Estimated by a model fitted to DFT

With ML-estimated r2SCAN+rVV10, we obtain for the Pm-3m HfIr3 (100)/P-3m1 Co2AlSi2 (01-11) interface a W_sep of 5.53 J/m2.
With ML-estimated r2SCAN+rVV10, we obtain for the P6222 niobium digermanide (0001)/Pm-3m ZrRu (100) interface a W_sep of 4.22 J/m2.
With ML-estimated r2SCAN+rVV10, we obtain for the R-3m PtCoO2 (01-12)/Pnnm iron diselenide (101) interface (remark: this method failed a lab check: work of separation) a W_sep of 1.29 J/m2.
With ML-estimated r2SCAN+rVV10, we obtain for the F-43m zinc telluride (111)A/Pnma germanium monosulfide (100) interface a W_sep of 0.32 J/m2.